ML estimates.

Calculations on BiOI monolayer in contact with Ag(110) with ML-r2SCAN+rVV10 with HSE06 band edges (remark: this method failed a lab check) yield an Ec − EF at the interface of -0.61 eV.

Calculations on Sb2Te3 monolayer in contact with Mg(0001) with ML-r2SCAN+rVV10 with HSE06 band edges (remark: this method failed a lab check) yield an Ec − EF at the interface of -0.42 eV.

Calculations on α-In2Se3 monolayer (tetrahedral In down) in contact with HfTe2 with ML-r2SCAN+rVV10 with HSE06 band edges (remark: this method failed a lab check) yield an Ec − EF at the interface of 0.91 eV.

Calculations on SnS monolayer in contact with RhTe2 with ML-r2SCAN+rVV10 with HSE06 band edges (remark: this method failed a lab check) yield an Ec − EF at the interface of 1.53 eV.

Calculations on MoSSe monolayer (Se side down) in contact with RhTe2 with ML-r2SCAN+rVV10 with HSE06 band edges (remark: this method failed a lab check) yield an Ec − EF at the interface of 1.19 eV.

Calculations on HfS2 monolayer in contact with Ru(11-20) with ML-r2SCAN+rVV10 with HSE06 band edges (remark: this method failed a lab check) yield an Ec − EF at the interface of 0.63 eV.

Calculations on monolayer ZrNCl on Co(0001) with ML-r2SCAN+rVV10 with HSE06 band edges (remark: this method failed a lab check) yield an Ec − EF at the interface of 0.24 eV.

Calculations on phosphorene monolayer in contact with Rh(110) with ML-r2SCAN+rVV10 with HSE06 band edges (remark: this method failed a lab check) yield an Ec − EF at the interface of 0.62 eV.

Calculations on monolayer α-In2Se3 (octahedral In down) on Ag(111) with ML-r2SCAN+rVV10 with HSE06 band edges (remark: this method failed a lab check) yield an Ec − EF at the interface of -0.55 eV.

With ML-r2SCAN+rVV10 with HSE06 band edges, we obtain for α-In2Se3 monolayer (octahedral In down) in contact with NiSi2(110) (remark: this method failed a lab check) an Ec − EF at the interface of -0.37 eV.

Calculations on monolayer SnO on Fe(110) with ML-r2SCAN+rVV10 with HSE06 band edges (remark: this method failed a lab check) yield an Ec − EF at the interface of 1.66 eV.

Calculations on monolayer BiOCl on Pb(100) with ML-r2SCAN+rVV10 with HSE06 band edges (remark: this method failed a lab check) yield an Ec − EF at the interface of -0.30 eV.